Estimates, from a fitted model

# ML-estimated temperature of fusion [K]; ML-estimated enthalpy of formation from the elements [eV per atom]; ML-estimated total thermal conductivity [W/(m K)]; ML-estimated bulk modulus K [GPa]; ML-estimated volume per atom [Å³]
Zn₆CaN₃Cl₅ is 1100 -1.13 1.9 54 18.08
Cs₃Nd₃Se₉As₂ is 1200 -1.46 0.58 23.7 32.8
YbSn₂ is 1200 -0.61 19 53 26.5
V7Sn3Mo2Pt3 is 1700 -0.34 5.2 172 15.95
Li₂KN is 840 -0.25 4.1 29.8 17.29
RuCuGa is 1300 -0.18 16 171 13.25
Zn9As8Mo is 1200 -0.24 2.3 73 19.70
Ti2.2Co0.8 is 1400 -0.22 6.3 132 15.17
Cs4CaRu2Cl12 is 820 -1.78 0.59 16.2 29.0
Al₂SrSiS₆ is 1300 -1.46 1.2 42.1 21.8
Yb0.7Ce0.3 is 1000 -0.06 1.3 17.0 40.0
Ni₅Y₃ is 1300 -0.40 14 103 16.74
TlI₅Hg₂ is 550 -0.43 0.32 13.3 39.7
Ir₈In₉Ho₂₆ is 1500 -0.72 4.2 75 25.0
NiMg is 1300 -0.15 120 86 14.40
GaGeTe₃ is 840 -0.27 1.0 35.1 29.8
Ce₃Si₅ is 1800 -0.74 6.6 84 21.3
CsCd is 510 -0.08 3.6 7.4 50.0
Cu₇CdO₈ is 1300 -0.79 3.4 126 11.35
Pb₄MnS₂I₆ is 770 -0.62 0.42 21.0 34.0
LiCsCl₂ is 780 -2.22 0.77 19.3 28.1
Na3LaC3Se3N4 is 800 -0.63 1.5 23.8 20.3
WIn₄O₉ is 1800 -1.97 2.9 172 12.14
Zn₇V₆S₂₂ is 1200 -0.84 1.7 38.2 20.1